A fitted model's guesses for known or invented materials (not calculations)

ML-RPBE run on BaSi₂As₂ [P2₁/c, monoclinic], (100) surface plane finished: H adsorption energy (RPBE) = 0.4 eV
ML-RPBE run on LiMn₂B₅Ir₄Pd₅ [Pm, monoclinic], (021) surface plane finished: O adsorption energy (RPBE) = -0.5 eV
ML-r²SCAN run on Li2IrAg [Fm-3m], (331) surface finished: DFT-r2SCAN adsorption energy of atomic hydrogen = -0.9 eV
ML-RPBE run on intermetallic Ta₃W₅ [Im3̄m, cubic], (110) surface plane finished: N adsorption energy (RPBE) = -2.0 eV